# Predictions of a model fitted to DFT for materials that may not exist (not simulated directly)

ML-r2SCAN meta-GGA run on IrLiO₈Pr₄ (No. 5) finished: hydrostatic bulk modulus = 130 GPa
ML-r2SCAN+rVV10 run on Br₅Cd₂K (No. 140) finished: cohesive energy with spin-orbit coupling = 2.48 eV/atom